Output of a DFT surrogate for possibly hypothetical materials (not calculations).

MgZn2B2CO4 in P2/c, V_Mg by ML-HSE06 (remark: further charges may be stable) => (+/0) thermodynamic transition level above the valence band edge 0.5 eV
amorphous Hf0.6Ti0.4O2/single-layer MoTe2 gate stack by ML-r2SCAN with hybrid band edges (remark: a learned potential made the glass; this method failed a lab check) => Ec(Hf0.6Ti0.4O2) - Ec(MoTe2) 0.8 eV
Ti3GaAl2 in P63/mmc by ML-LDA => bulk modulus 128 GPa
Ti10Al4Ga6O35 in P2/m by ML-G0W0 with spin-orbit coupling => estimated E_gap 4.3 eV
Ba2AuP in Fm-3m by ML-r2SCAN => estimated E_gap 0.9 eV
BN(110) (zinc blende structure)–TiAl(101) interface by ML-r2SCAN+rVV10 with HSE06 band edges => electron injection barrier 3.1 eV
Ca3In2Si3O12 garnet, Cl_O by ML-DD-RSH-CAM (remark: further charges may be stable) => (0/-) thermodynamic transition level above the valence band edge 6.8 eV
Bi0.51Te0.38Hf0.07Si0.04O1.745 glass by ML-r2SCAN with HSE06's shift (remark: a learned potential made the glass; this method failed a lab check) => estimated Tauc-plot optical bandgap 3.5 eV
Na2SrCdSb2 in Pmc21, (010) surface by ML-r2SCAN => VBM depth below vacuum 2.8 eV
λ-LaBO3(101) covered by tetragonal AlInAs2(100) [zincblende (110)] by ML-r2SCAN+rVV10 (remark: this method failed a lab check) => work of interfacial separation 0.9 J m-2
AgBiSe2 in R-3m, Sr_Ag by ML-HSE06 (remark: further charges may be stable) => (+/0) thermodynamic transition level above the valence band edge 0.7 eV
ScMgAl4 in F-43m by ML-r2SCAN => shear modulus G 50 GPa
MgZnGeO3 in P-1 by ML-r2SCANh => static relative permittivity 9
interface of In0.625Al0.375P with Zn0.3125Cd0.6875Se0.875Te0.125, pseudomorphic on InP(110) by ML-HSE06+SOC (remark: this method failed a lab check) => Ec(Zn0.3125Cd0.6875Se0.875Te0.125) - Ec(In0.625Al0.375P) -0.5 eV
interface of Sr0.5Pb0.5Zr0.25Sn0.75O3 with SrZrO3, pseudomorphic on KTa0.5Sb0.5O3(001) by an ML model of a dielectric-dependent hybrid+SOC (remark: this method failed a lab check) => Ev(Sr0.5Pb0.5Zr0.25Sn0.75O3) - Ev(SrZrO3) 1.0 eV
Cs2CO3 in P21/c by ML-r2SCAN (remark: without LO-TO splitting) => maximum zone-center phonon frequency (no LO-TO splitting) 1484 cm⁻¹